Learned estimates of DFT results for real and hypothetical materials (not first-principles results)

When monoclinic BiLaO2Te (space group P2_1/m) is calculated with ML-r2SCAN shifted to the HSE06 gap, the n at 589 nm is 3.1.

We ran ML-r2SCAN+rVV10 on Ge3H5N3O8 (space group Cmc21) and found that its energy distance from the lowest conduction band to the next is 0.6 eV.